Estimated by a model fitted to DFT

When P42/nmc HfO2(100) deposited on R-3 MgTiO3(01-12) is calculated with ML-predicted r2SCAN+rVV10, the work per unit area to separate the interface into two free surfaces is 2.27 J m-2.
We ran ML-predicted r2SCAN+rVV10 on P4/mmm PdHg(111) deposited on Pa-3 MgSe2(110) (remark: this method failed a lab check: work of separation) and found that its work per unit area to separate the interface into two free surfaces is 1.39 J m-2.
We ran ML-predicted r2SCAN+rVV10 on Li3PO4(110) covered by Na(110) (remark: this method failed a lab check: a work of adhesion's change between two substrates) and found that its reversible work per unit area to separate the interface into two free surfaces is 0.37 J m-2.
When P-3m1 Zr5Te6(11-20) deposited on Fm-3m Au(110) is calculated with ML-predicted r2SCAN+rVV10, the work per unit area to separate the interface into two free surfaces is 2.02 J m-2.
We ran ML-predicted r2SCAN+rVV10 on Fm-3m YH2(111) deposited on F-43m LuNiSb(100) (remark: this method failed a lab check: work of separation) and found that its work per unit area to separate the interface into two free surfaces is 1.5 J m-2.
We ran ML-predicted r2SCAN+rVV10 on P-421c Pd4Se(001) deposited on Fm-3m Cs2TeBr6(100) (remark: this method failed a lab check: work of separation) and found that its work per unit area to separate the interface into two free surfaces is 0.52 J m-2.
We ran ML-predicted r2SCAN+rVV10 on Sc(0001) on CaSnO3(001) (orthorhombic perovskite structure) (remark: this method failed a lab check: a work of adhesion's change between two substrates) and found that its reversible work per unit area to separate the interface into two free surfaces is 5.09 J m-2.
We ran ML-predicted r2SCAN+rVV10 on P212121 As2O5(100) deposited on P-4m2 AlInAs2(100) [zincblende (110)] and found that its work per unit area to separate the interface into two free surfaces is 1.5 J m-2.
We ran ML-predicted r2SCAN+rVV10 on P63/mmc PtSn(10-10) deposited on Pm-3m ScPt3(110) and found that its work per unit area to separate the interface into two free surfaces is 3.35 J m-2.
We ran ML-predicted r2SCAN+rVV10 on P4/nmm Ba2OTe(001) deposited on Fm-3m Rb2PtCl6(100) and found that its work per unit area to separate the interface into two free surfaces is 0.27 J m-2.
We ran ML-predicted r2SCAN+rVV10 on Pm-3m ErMg(110) on Fd-3m Ge(100) (remark: this method failed a lab check: work of separation) and found that its work per unit area to separate the interface into two free surfaces is 2.45 J m-2.
We ran ML-predicted r2SCAN+rVV10 on P63/mcm Zr5Si3(10-10) deposited on Fm-3m PrH2(110) and found that its work per unit area to separate the interface into two free surfaces is 2.26 J m-2.
When I4/mmm WSi2(110) deposited on R-3m RbYS2(0001) is calculated with ML-predicted r2SCAN+rVV10 (remark: this method failed a lab check: work of separation), the work per unit area to separate the interface into two free surfaces is 0.34 J m-2.
When Pm-3m TiRu(100) on P63mc CdSe(10-10) is calculated with ML-predicted r2SCAN+rVV10 (remark: this method failed a lab check: work of separation), the work per unit area to separate the interface into two free surfaces is 1.89 J m-2.
When P-6m2 WC(10-11) deposited on P21/c NdCuS2(001) is calculated with ML-predicted r2SCAN+rVV10 (remark: this method failed a lab check: work of separation), the work per unit area to separate the interface into two free surfaces is 2.01 J m-2.
We ran ML-predicted r2SCAN+rVV10 on Pnma Co2Si(001) deposited on I41md NbP(101) and found that its work per unit area to separate the interface into two free surfaces is 3.41 J m-2.
When I4/mcm Hf2Si(211) deposited on Cmcm CrB(111) is calculated with ML-predicted r2SCAN+rVV10, the work per unit area to separate the interface into two free surfaces is 4.19 J m-2.
We ran ML-predicted r2SCAN+rVV10 on Ama2 Sr2SnS4(010) deposited on I-42d ZnSnAs2(110) and found that its work per unit area to separate the interface into two free surfaces is 0.62 J m-2.
When Pm-3m NiAl(110) deposited on Im-3m Nb(111) is calculated with ML-predicted r2SCAN+rVV10, the work per unit area to separate the interface into two free surfaces is 3.57 J m-2.
When P4132 Mo3Al2C(110) deposited on P212121 KAs(001) is calculated with ML-predicted r2SCAN+rVV10 (remark: this method failed a lab check: work of separation), the work per unit area to separate the interface into two free surfaces is 0.98 J m-2.
We ran ML-predicted r2SCAN+rVV10 on C2/m CoGe(100) on P63/mmc K3Sb(10-10) (remark: this method failed a lab check: work of separation) and found that its work per unit area to separate the interface into two free surfaces is 0.91 J m-2.
When ReO3(110) covered by Sc(0001) is calculated with ML-predicted r2SCAN+rVV10 (remark: this method has passed no lab check, and failed one on pairs that react), the reversible work per unit area to separate the interface into two free surfaces is 4.08 J m-2.
When Pnma BaI2(001) on I-42d CuGaSe2(101) is calculated with ML-predicted r2SCAN+rVV10, the work per unit area to separate the interface into two free surfaces is 0.29 J m-2.
We ran ML-predicted r2SCAN+rVV10 on P63/mmc C(0001) deposited on Fddd TiGe2(111) and found that its work per unit area to separate the interface into two free surfaces is 0.43 J m-2.
When P42/mnm MgF2(101) deposited on P63/mmc LiO(0001) is calculated with ML-predicted r2SCAN+rVV10, the work per unit area to separate the interface into two free surfaces is 0.38 J m-2.
We ran ML-predicted r2SCAN+rVV10 on ScPO4(100) covered by Cd(0001) (remark: this method failed a lab check: a work of adhesion's change between two substrates) and found that its reversible work per unit area to separate the interface into two free surfaces is 0.42 J m-2.
When Ir(001) on ScB2(10−11) (aluminium diboride structure) is calculated with ML-predicted r2SCAN+rVV10 (remark: this method has passed no lab check, and failed one on pairs that react), the reversible work per unit area to separate the interface into two free surfaces is 4.74 J m-2.
We ran ML-predicted r2SCAN+rVV10 on Cu(001) on SiO2(110) (rutile structure) (remark: this method failed a lab check: a work of adhesion's change between two substrates) and found that its reversible work per unit area to separate the interface into two free surfaces is 0.93 J m-2.
We ran ML-predicted r2SCAN+rVV10 on Ima2 Sr2In2O5(100) on P4/nmm BiOBr(001) and found that its work per unit area to separate the interface into two free surfaces is 0.46 J m-2.
We ran ML-predicted r2SCAN+rVV10 on Fm-3m Ag(111) deposited on Fm-3m SnTe(100) (remark: this method failed a lab check: work of separation) and found that its work per unit area to separate the interface into two free surfaces is 1.07 J m-2.
When I4/mcm Pt3Ge(101) deposited on R-3c CaCO3(10-14) is calculated with ML-predicted r2SCAN+rVV10 (remark: this method failed a lab check: work of separation), the work per unit area to separate the interface into two free surfaces is 0.68 J m-2.
When P-62m Pt2Ge(10-11) on Pmmn Ag3Sn(001) is calculated with ML-predicted r2SCAN+rVV10, the work per unit area to separate the interface into two free surfaces is 2.23 J m-2.